* Rb2Cd2ZnBr8 in C2/m: ML-r²SCAN+rVV10 shifted to the HSE06 gap birefringence (λ = 589 nm) 0.038
* BaHf4Al2Zn in R3m, No. 160: ML-DFT (r2SCAN) reflectivity at the bottom of the spectral dip 48.4 %
* Cd2FeF6 in C2/m, No. 12: ML-r²SCAN+U shifted to the HSE06 gap ideal solar cell efficiency η (thickness L = 0.5 μm, direct absorption) 0.7 %
* barium cobaltate in Cmcm, No. 63: ML-r²SCAN+U shifted to the HSE06 gap long-wavelength Δn 0.32